## Ag alloyed with Bi (T = 600 K)
ML-r²SCAN results
intergranular segregation free energy: -0.33 eV

## Al alloyed with Ca (T = 800 K)
ML-r²SCAN results
intergranular segregation free energy: -1.06 eV